Estimated by a model fitted to DFT

At the surrogate r2SCAN+rVV10 level, the interface between Li(110) and TaC(001) (remark: this method has passed no lab check, and failed one on pairs that react) shows an ideal work of separation of 1.79 J/m².
At the surrogate r2SCAN+rVV10 level, the interface between Ir(001) and SrMoO3(110) (remark: this method has passed no lab check, and failed one on pairs that react) shows an ideal work of separation of 2.86 J/m².